Surrogate-model predictions

| compound | method | remark | work of separation [J/m²] |
|---|---|---|---|
| Sc2O2S (0001) (P6_3/mmc) on top of CdTe (111)B (F-43m) | ML-r2SCAN+rVV10 | - | 0.3 |
| P63/mmc Re(0001) on F-43m BeTe(111)A | ML-r2SCAN+rVV10 | this method failed a lab check: work of separation | 2 |
| K2PtCl6 (100) (Fm-3m) on top of MnF2 (110) (P4_2/mnm) | ML-r2SCAN+rVV10 | - | 0.3 |
| Hf5Ge3 (0001) (P6_3/mcm) on top of InSe (0001) (R3m) | ML-r2SCAN+rVV10 | this method failed a lab check: work of separation | 2.1 |
| TiAl3 (001) (I4/mmm) on top of Ti3AlC2 (0001) (P6_3/mmc) | ML-r2SCAN+rVV10 | - | 4.5 |
| Au (110) (Fm-3m) on top of NaInS2 (10-14) (R-3m) | ML-r2SCAN+rVV10 | this method failed a lab check: work of separation | 1 |
| Mo (100) (Im-3m) on top of CuAu (001) (P4/mmm) | ML-r2SCAN+rVV10 | - | 4.3 |
| Pm-3m ZrRu(110) on P21/m TaSe3(001) | ML-r2SCAN+rVV10 | - | 2.3 |
| Cu3TaSe4 (100) (P-43m) on top of MgGeP2 (001) (I-42d) | ML-r2SCAN+rVV10 | - | 0.8 |
| Cd (0001) (P6_3/mmc) on top of Nb2AlC (0001) (P6_3/mmc) | ML-r2SCAN+rVV10 | - | 3.4 |
| P63/mmc Hf(0001) on Cmcm VB(111) | ML-r2SCAN+rVV10 | - | 4.6 |
| Ni3S2 (01-12) (R32) on top of Ba3SnO (100) (Pm-3m) | ML-r2SCAN+rVV10 | - | 2.1 |
| MgPd (100) (Pm-3m) on top of MgCl2 (0001) (P-3m1) | ML-r2SCAN+rVV10 | this method failed a lab check: work of separation | 0.4 |
| PtSe2 (0001) (P-3m1) on top of TaRu (101) (P4/mmm) | ML-r2SCAN+rVV10 | - | 2 |
| Ta5N6 (0001) (P6_3/mcm) on top of PtSn2 (110) (Fm-3m) | ML-r2SCAN+rVV10 | - | 2.3 |
| PbWO4 (101)/NiAl (110) interface | ML-r2SCAN+rVV10 | this method failed a lab check: a work of adhesion's change between two substrates | 0.7 |
| Ti3O (0001) (P-31c) on top of PrB6 (111) (Pm-3m) | ML-r2SCAN+rVV10 | - | 3.7 |
| BaSi2O5 (100) (Pnma) on top of Sr2NI (10-14) (R-3m) | ML-r2SCAN+rVV10 | - | 0.7 |
| ZrMo2 (111) (Fd-3m) on top of ZrIr3 (100) (Pm-3m) | ML-r2SCAN+rVV10 | - | 6.1 |
| Pt2Te3 (0001) (R-3m) on top of Pr2O2Te (101) (I4/mmm) | ML-r2SCAN+rVV10 | this method failed a lab check: work of separation | 0.5 |
| ScAl3 (110) (Pm-3m) on top of Ta2GaC (0001) (P6_3/mmc) | ML-r2SCAN+rVV10 | - | 3.7 |
| MgWO4 (−111)/Al (111) interface | ML-r2SCAN+rVV10 | this method failed a lab check: a work of adhesion's change between two substrates | 0.9 |
| Pm-3m TiTc(110) on Fm-3m Ir2P(110) | ML-r2SCAN+rVV10 | - | 5 |
| Co2MnGa (100) (Fm-3m) on top of NaF (100) (Fm-3m) | ML-r2SCAN+rVV10 | this method failed a lab check: work of separation | 0.5 |